# Approximate values from a learned model for materials that may not exist (not calculations)

According to ML-r2SCAN with HSE06's shift, amorphous Sb22Hf69S9 (remark: a learned potential made the glass; this method failed a lab check) has a predicted Tauc gap of 2.6 eV.

At the ML-r2SCAN with HSE06's shift level, a-As71Se16Sr13 (remark: a learned potential made the glass; this method failed a lab check) shows a predicted Tauc gap of 1.2 eV.

According to ML-r2SCAN with HSE06's shift, amorphous Co50Al27Si23 oxynitride with 45% N (remark: a learned potential made the glass; this method failed a lab check) has a predicted Tauc gap of 3.5 eV.

At the ML-r2SCAN with HSE06's shift level, a-Ge60Sb9Se31 (remark: a learned potential made the glass; this method failed a lab check) shows a predicted Tauc gap of 0.5 eV.

According to ML-r2SCAN with HSE06's shift, a-Sb45Si11Sn44 (remark: a learned potential made the glass; this method failed a lab check) has a predicted Tauc gap of 0.3 eV.

At the ML-r2SCAN with HSE06's shift level, melt-quenched amorphous yttrium magnesium tungsten oxide (Mg/(Y+Mg+W) = 0.28, W/(Y+Mg+W) = 0.21) (remark: a learned potential made the glass; this method failed a lab check) shows a predicted Tauc gap of 4.4 eV.

At the ML-r2SCAN with HSE06's shift level, a-Al0.43Y0.32Si0.25O1.625 (remark: a learned potential made the glass; this method failed a lab check) shows a predicted Tauc gap of 6.1 eV.

At the ML-r2SCAN with HSE06's shift level, a-Ge3Sb28Se57Y12 (remark: a learned potential made the glass; this method failed a lab check) shows a predicted Tauc gap of 1.5 eV.